Estimates, from a fitted model

ML-estimated elastic constant C12 [gigapascals]:
Al0.8Pt6.32Re0.792Fe0.088, 220
NbSi1.4Cu0.6, 114
TmP, 27.3
CaCd, 28.1
Tm0.8La0.2, 30.4
Ba0.94Sr0.06Br2F8, 13.0
Ce0.6La0.4, 16.4
Al2Mn3O12Te3, 55
Cs2S9Si4 (P-3c1, trigonal), 10.0
Tm0.5Zr0.5, 44.7
Bi2Te1.3Se1.7, 25.6
Pd0.8Fe6.32Mn0.176Cu0.704, 117
CoMnPt, 123
Ga2Ge2O7, 79
CdFH, 38.2
Os0.24Ru0.76, 196
Ti0.64V0.36, 98
Mg2C, 12.1
Al12Hf (Fm-3m, cubic), 48.4
GaO3Yb, 102
Te0.75Pt0.25, 37.3
CRh3, 203
Ta6Co7, 175
BFe4O6, 119
Ba2Se4Si, 20.0
VC0.2175W0.6525, 173
Al0.792Bi0.008Co6.32W0.88, 169
C3Mo2Ti, 186
Cs2PbI4Br2, 9.0
Br8Cs2Hg3, 10.5
CoCrRh, 158
GaNi2Al, 155